Estimated by a model fitted to DFT

{"compound": "Nb(110) on Ga2O3(100) (β-gallia structure)", "method": "ML-estimated r²SCAN+rVV10", "remark": "this method failed a lab check: a work of adhesion's change between two substrates", "ideal work of separation (W_sep) [J/m2]": 1.66}
{"compound": "cubic ZrMo2(111)/cubic Ge(111) interface", "method": "ML-estimated r²SCAN+rVV10", "remark": "this method failed a lab check: work of separation", "separation work [J/m2]": 3.14}
{"compound": "I4/mmm In(101) on Pm-3m PrMg(110)", "method": "ML-estimated r²SCAN+rVV10", "separation work [J/m2]": 1.73}
{"compound": "cubic PrMg2(111)/cubic Sc3InN(100) interface", "method": "ML-estimated r²SCAN+rVV10", "separation work [J/m2]": 1.92}
{"compound": "cubic Nb3Sn(100)/hexagonal MnAs(10-10) interface", "method": "ML-estimated r²SCAN+rVV10", "separation work [J/m2]": 2.57}
{"compound": "rhombohedral RbSmO2(10-14)/rhombohedral B6As(01-12) interface", "method": "ML-estimated r²SCAN+rVV10", "separation work [J/m2]": 1.15}
{"compound": "tetragonal CaGeN2(110)/TiO2(100) (P4_2/mnm) interface", "method": "ML-estimated r²SCAN+rVV10", "separation work [J/m2]": 1.25}
{"compound": "P213 RhSi(110) on I4/mcm Ta2Si(211)", "method": "ML-estimated r²SCAN+rVV10", "separation work [J/m2]": 3.55}